# ML estimates for materials that may not exist

[ML-r²SCAN] B6Sm3TeS2 [C2/m]: minimum unscreened plasma energy over polarizations = 1.65 eV
[ML-r²SCAN] hexagonal Ga12O19Sr [P63mc]: hydrostatic bulk modulus = 189 GPa